Calculated results with some random noise added

monoclinic HfO2, In occupying one Hf site adjacent to a single In atom replacing Hf
functional: approximate HSE06
0/-2 level relative to the VBM: 1.6 eV